To the reader: each result here is what a machine-learned model estimates the named functional would give, not a calculation or measurement. Some random noise has been added.

At the surrogate HSE06 level, the binding energy (positive if they attract) (between neutral defects) for a defect pair of a silver interstitial and chromium on a lattice site in diamond-cubic Ge (Fd-3m) is about 1.07 eV.
Result for the Ti(0001)/NbO(110) interface after the addition of 1.05 ML of F (remark: this method has passed no lab check, and failed one on pairs that react), surrogate r2SCAN+rVV10 level, work of separation (relaxed, with the impurity staying on whichever surface gives the lower energy): 1.1 J/m2.
Within the surrogate r2SCAN approximation, the film-substrate work of separation (including relaxation, with the impurity remaining on the surface where it is more stable) for LaScO3(010) covered first with 6.1 atoms of F per square nanometre and then with Nb(110) (remark: not checked against measurements) takes the value 1.9 J/m2.
Note that the surrogate r2SCAN work of adhesion (energy per area to part the interface into relaxed surfaces, leaving the impurity where the energy is lower) for Sb(0001) in contact with C54-structured TiSi2(111) across an interface containing 1.43 ML of Cr (remark: not checked against measurements) is 1.7 J/m2.
